ML estimates for possibly hypothetical materials (not calculations).

[ML-HSE06 with spin–orbit coupling] interface of In0.1875Ga0.8125As0.5Sb0.5 with InAs0.5P0.5, strained to InP (110) (remark: this method failed a lab check): valence band offset of In0.1875Ga0.8125As0.5Sb0.5 with respect to InAs0.5P0.5 = 0.6 eV
[ML-r2SCAN] amorphous SiO2/HfO2 stack with an oxide layer whose cations are 75% thallium and 25% technetium (remark: a learned potential made the glass; this method failed a lab check; the HfO2 is largely crystalline): threshold voltage shift = -0.95 V
[ML-HSE06] Na2NbOF5 (Cmcm, orthorhombic): predicted Eg = 6.4 eV
[ML-r2SCAN] CaTc2Re2O12 (Fmmm, orthorhombic): shear modulus μ = 99 GPa
[ML-r²SCAN with HSE06 band edges] β-AlF3, Be_Al defect, growth conditions giving the lowest defect formation energy (remark: further charges may be stable): E_form (EF at midgap) = 0.1 eV
[ML-r2SCAN] WN on Ge(111): interfacial energy = -0.9 J/m²
[ML-r²SCAN+rVV10 on a learned potential's paths] CdBaSe2 (P-4m2, tetragonal), interstitial Se diffusion, path: the easiest: migration barrier = 0.4 eV
[ML-r2SCAN] Mo host with Nb solute at T = 600 K: GB segregation free energy = -0.1 eV
[ML-r2SCAN] amorphous HfO2/AuCa interface (remark: a learned potential made the glass; this method failed a lab check): metal gate effective work function = 3.3 eV
[ML-r²SCAN+rVV10] NaInSeS (I212121, orthorhombic), (110)-oriented surface: surface formation energy = 0.5 J/m²
[ML-r²SCAN+U] GeCrF5 (C2/c), at 300 K: isotopically pure lattice thermal conductivity = 1.6 W/m·K
[ML-r²SCAN+rVV10] ZrSiTe contact to 1L MoSSe (S side down): work of adhesion W_adh for rigid separation = 0.3 J/m²
[ML-r2SCAN] Bi impurity in HCP Co at T = 650 K: GB segregation free energy = -1.0 eV
[ML-r²SCAN+rVV10] P-6m2 WC(10-10) on R-3m KPrTe2(0001) (remark: this method failed a lab check): ideal work of separation = 0.4 J/m²
[ML-r2SCAN] Ca2ZrPt7P3 (I-4m2), P and Pt on each other's sites, charge: 0: defect formation energy E_form of a closely spaced antisite pair = 2.0 eV
[an ML model of the study of a defect (r²SCAN, against HSE06's band edges, with one trapped carrier's self-interaction removed)] Ca4Li4BAs3S12 (R3), P on S's site (remark: further charges may be stable): defect formation energy at mid-gap under the most favorable growth conditions = 2.9 eV